# Surrogate-model predictions for real and hypothetical materials (not calculations)

Calculations on triclinic Sn2SiO2(OH)2·4H2O in #2 with ML-r2SCAN+rVV10 yield an electron effective mass m* of 1.3 m₀.
With ML-r2SCAN, we obtain for monoclinic Ga2Ti2O7 in #10 an electron effective mass m* of 2.5 m₀.
With ML-r2SCAN, we obtain for hexagonal RbCd(CO3)Cl in #188 an electron effective mass m* of 0.6 m₀.
With ML-HSE06 with spin-orbit coupling where it matters, over all directions, we obtain for triclinic Ba3Zn7Cd6Te14Se2 in #2 (carriers: electrons) an electron effective mass m* of 0.20 m₀.